Neural-network predictions (not simulated directly):

With ML-r2SCAN+rVV10, we obtain for Pt(001) on TaN-ended Ta2N(−12−11) (ε-Fe2N structure) (remark: this method failed a lab check) a work of separation of 5.22 J/m². Calculations on Br3I3Pb2 [Pm, no. 6] with ML-r2SCAN+U+rVV10 yield a mean electron effective mass of 1.07 m_e. Calculations on Mn7O20Sr7 [P2/m, no. 10] with ML-r2SCAN+U yield a predicted band gap of 0.10 eV. With ML-DFT (r2SCAN), we obtain for Cu2In2S5Zn [Cm, no. 8] a formation energy of -0.69 eV/atom. Calculations on a-Al-Ta-Bi-O (cation ratio Al:Ta:Bi = 52:30:18) with ML-r2SCAN+rVV10 (remark: a learned potential made the glass) yield a Young's modulus of 102 GPa. Calculations on oxygen vacancy migration in O16P5ThY [Fdd2, no. 43] (ion charge: -2, path: the easiest) with ML-r2SCAN on a learned potential's paths yield a migration barrier of 0.62 eV. With ML-r2SCAN+rVV10 with HSE06 band edges, we obtain for 1L-PtS2 contacted by VTe2 (remark: this method failed a lab check) an electron barrier of 0.74 eV. With ML-HSE06+SOC, we obtain for the Ge/ZnS0.125Se0.8125Te0.0625 heterojunction on a (110) Ge substrate (remark: this method failed a lab check) an electron barrier from the first layer into the second of 0.05 eV. Calculations on NbRu2(111) surface [Fd-3m, no. 227] with ML-DFT (r2SCAN) yield a work function of 4.06 eV. Calculations on P2PdSm2(11-28) surface [P63/mmc, no. 194] with ML-DFT (r2SCAN) yield a surface energy of 1.21 J/m2. Calculations on B2CoGaO6 [R-3, no. 148] with ML-DFT (r2SCAN) yield a static dielectric constant of 9.3. With ML-DFT (r2SCAN), we obtain for Ba5O15Sb4 [P-3m1, no. 164] a static dielectric constant of 19.9.